Values estimated by a neural network

With ML-HSE, we obtain for Ba$_2$SrZn$_9$O$_{12}$ in I4/mmm an optical permittivity ε$_{opt}$ of 3.96.

Calculations on SrMg$_2$As$_2$ in P-3m1 (temperature: 300) with ML-r²SCAN yield a κ$_L$ (avg., isotopically pure, 300 K, r2SCAN-BTE) of 8.0 W m⁻¹ K⁻¹.